# ML estimates (not calculations)

[ML-r2SCAN+rVV10] In(101) on Ti2N(111) (anti-rutile structure) (remark: this method failed a lab check): ideal work of separation = 1.85 J m-2
[ML-r2SCAN+rVV10] CaO(110)–TiN(001) interface (remark: this method failed a lab check): ideal work of separation = 1.27 J m-2
[ML-r2SCAN+rVV10] baddeleyite-structured ZrO₂(001)–Cd(0001) interface (remark: this method failed a lab check): ideal work of separation = 0.56 J m-2
[ML-r2SCAN+rVV10] Si-terminated CoSi(111)–CuPd(110) interface (remark: this method failed a lab check): ideal work of separation = 3.49 J m-2
[ML-r2SCAN+rVV10] Ru(0001) on SrO(110) (rock salt structure) (remark: this method failed a lab check): ideal work of separation = 1.42 J m-2
[ML-r2SCAN+rVV10] Cu(111) on CaZrO3(001) (orthorhombic perovskite structure) (remark: this method failed a lab check): ideal work of separation = 1.10 J m-2
[ML-r2SCAN+rVV10] La-terminated La₂SiO₅(010)–CuAu(101) interface (remark: this method failed a lab check): ideal work of separation = 0.84 J m-2
[ML-r2SCAN+rVV10] TaN-terminated Ta₂N(10−11)–Bi(0001) interface (remark: this method failed a lab check): ideal work of separation = 1.10 J m-2
[ML-r2SCAN+rVV10] IrSi(010)–Rh(111) interface (remark: this method failed a lab check): ideal work of separation = 4.54 J m-2
[ML-r2SCAN+rVV10] LiTaO₃(10−10)–Sn(100) interface (remark: this method failed a lab check): ideal work of separation = 0.43 J m-2
[ML-r2SCAN+rVV10] TiO2-terminated SrTiO₃(001)–Li(110) interface (remark: this method failed a lab check): ideal work of separation = 2.05 J m-2
[ML-r2SCAN+rVV10] SnO₂(110)–NiAl(110) interface (remark: this method failed a lab check): ideal work of separation = 1.79 J m-2
[ML-r2SCAN+rVV10] Na(110) on SiC(110) (zinc blende structure) (remark: this method failed a lab check): ideal work of separation = 1.34 J m-2
[ML-r2SCAN+rVV10] W₂C(111)–Cu₃Au(111) interface (remark: this method failed a lab check): ideal work of separation = 3.04 J m-2
[ML-r2SCAN+rVV10] corundum-structured Ga₂O₃(01−12)–Pt₃Sn(111) interface (remark: this method failed a lab check): ideal work of separation = 1.50 J m-2
[ML-r2SCAN+rVV10] TiAl(101) on PbWO4(101) (scheelite structure) (remark: this method failed a lab check): ideal work of separation = 1.14 J m-2
[ML-r2SCAN+rVV10] VC(110)–Cu₃Au(111) interface (remark: this method failed a lab check): ideal work of separation = 3.28 J m-2
[ML-r2SCAN+rVV10] MoB(110)–CuZn(110) interface (remark: this method failed a lab check): ideal work of separation = 3.11 J m-2
[ML-r2SCAN+rVV10] Ta-terminated tungsten carbide-structured TaN(0001)–K(110) interface (remark: this method failed a lab check): ideal work of separation = 1.27 J m-2
[ML-r2SCAN+rVV10] Hf-terminated SrHfO₃(010)–Pb(001) interface (remark: this method failed a lab check): ideal work of separation = 0.55 J m-2
[ML-r2SCAN+rVV10] Ti-terminated Ti₂SC(0001)–Fe(110) interface (remark: this method failed a lab check): ideal work of separation = 4.59 J m-2
[ML-r2SCAN+rVV10] B-terminated Ta₂B(001)–Bi(0001) interface (remark: this method failed a lab check): ideal work of separation = 1.30 J m-2
[ML-r2SCAN+rVV10] Si-terminated Ti₃SiC₂(0001)–Sr(001) interface (remark: this method failed a lab check): ideal work of separation = 1.95 J m-2
[ML-r2SCAN+rVV10] Pd₂Si(0001)–Ca(111) interface (remark: this method failed a lab check): ideal work of separation = 2.47 J m-2